Estimates for ideal, clean interfaces

According to surrogate r²SCAN+rVV10, R-3m NaInSe2(11-20) on Fm-3m RbBr(100) has a work of separation per unit area of 0.32 J/m^2. At the surrogate r²SCAN+rVV10 level, monoclinic Sr$_{2}$B$_{2}$O$_{5}$(001) covered by hexagonal Mo$_{2}$GaC(0001) (remark: this method failed a lab check: work of separation) shows a work of separation per unit area of 1.35 J/m^2. At the surrogate r²SCAN+rVV10 level, Li(110) on C(001) (diamond structure) (remark: this method failed its lab check) shows an interface separation energy of 2.6 J/m^2. At the surrogate r²SCAN+rVV10 level, P-6m2 MoP(10-10) on R-3m NaRhO2(10-14) (remark: this method failed a lab check: work of separation) shows a work of separation per unit area of 1.69 J/m^2. According to surrogate r²SCAN+rVV10, cubic KMgF$_{3}$(100) covered by tetragonal AgLaOS(001) has a work of separation per unit area of 0.72 J/m^2. At the surrogate r²SCAN+rVV10 level, bcc Nb(110) covered by orthorhombic Nb$_{5}$B$_{6}$(010) shows a work of separation per unit area of 4.32 J/m^2. At the surrogate r²SCAN+rVV10 level, monoclinic CaGa$_{4}$O$_{7}$(20-1) covered by hexagonal InN(10-10) shows a work of separation per unit area of 1.6 J/m^2. At the surrogate r²SCAN+rVV10 level, I4/mcm V5Si3(100) on Pnma SrCaSi(100) (remark: this method failed a lab check: work of separation) shows a work of separation per unit area of 2.08 J/m^2.